Predictions of a model fitted to DFT for real and hypothetical materials (not simulated directly):

With ML-r2SCAN+rVV10, we obtain for a (116)-oriented surface of MgSnGe$_{2}$ in I-42d, No. 122 a surface energy γ of 0.8 J/m^2.

Calculations on the β-Al$_{0.75}$In$_{0.5}$Ga$_{0.75}$O$_{3}$/β-AlIn$_{x}$Ga$_{1-x}$O$_{3}$ (x = 0.5) heterojunction on β-In$_{0.5}$Ga$_{1.5}$O$_{3}$(−201) with an ML model of a dielectric-dependent hybrid + spin-orbit coupling (remark: this method failed a lab check) yield a valence-band offset (first layer minus the second layer) of 0.1 eV.

Calculations on RbZnScSe$_{3}$ in Cmcm, No. 63 with ML-r2SCAN+rVV10 yield a formation energy per atom of -1.5 eV/atom.

With ML-r2SCAN, without spin-orbit coupling, averaged at 300 K, over all directions, we obtain for Ga$_{6}$Cu$_{3}$Te$_{6}$AsP$_{2}$ in I-4m2, No. 119 a ⟨m$_{h}$*⟩ of 0.4 m₀.

With ML-r2SCAN+rVV10 with HSE06 band edges, we obtain for Pt(001) on SrMoO4(001) (scheelite structure) an E$_{c}$ − E$_{F}$ at the interface of 1.6 eV.

Calculations on cubic RbF(100) on a tetragonal Si$_{3}$Ge(110) [diamond structure (100)] substrate with ML-r2SCAN+rVV10 with HSE06 band edges yield a valence-band offset (film minus the substrate) of -5.4 eV.

Calculations on Si0.21875Ge0.78125/In0.0625Ga0.9375As on Si0.25Ge0.75(001) with ML-HSE06 + spin-orbit coupling (remark: this method failed a lab check) yield a valence-band offset (first layer minus the second layer) of 0.3 eV.

With ML-r2SCAN, quasi-harmonic to first order, we obtain for Hf2Mn3Ir in R-3m a r²SCAN orientation-averaged coefficient of linear thermal expansion at 300 K of 9 ×10⁻⁶ K⁻¹.

With ML-r2SCAN+rVV10, we obtain for a (010)-oriented surface of MgCd$_{2}$Se$_{3}$ in Imm2, No. 44 an ionisation energy of 6.3 eV.

Calculations on the LaPd$_{3}$–CdZnTe$_{2}$(001) interface with ML-r2SCAN with HSE06 band edges (remark: this method failed a lab check) yield an E$_{c}$ − E$_{F}$ at the interface of 0.3 eV.

Calculations on Ba$_{3}$GaNiF$_{11}$ in P31m, No. 157 with ML-r2SCAN yield a total (electronic + ionic) dielectric constant of 11.

Calculations on Cd$_{4}$Te$_{3}$I$_{2}$ in I-4m2, No. 119 with ML-HSE06 yield a predicted E$_{g}$ of 2.0 eV.